Surrogate-model predictions

Compound	Symmetry	System	Method	Result
θ-aluminum oxide	C2/m, #12	Fe interstitial defect neighboring F substituting for O	ML-estimated hybrid DFT (HSE06)	binding energy Eb for F_O^{+1} + Fe_i^{+2} -> (F_O-Fe_i)^{+3} (energy cost of separating the pair) -1.1 eV
silicon	-	substitutional Se neighboring substitutional Mo	surrogate hybrid DFT (HSE06)	binding energy Eb for Mo_Si^{0} + Se_Si^{0} -> (Mo_Si-Se_Si)^{0} (energy cost of separating the pair) 1.21 eV
bixbyite In2O3	Ia-3	Sc on In's site next to Zn on In's site	ML-estimated hybrid DFT (HSE06)	binding energy Eb for neutral defects (energy cost of separating the pair) 0.24 eV
hafnia	Pca21, #29	Cu substituting for Hf neighboring Cu substituting for Hf	ML-hybrid DFT (HSE06)	binding energy Eb for neutral defects (energy cost of separating the pair) 1.37 eV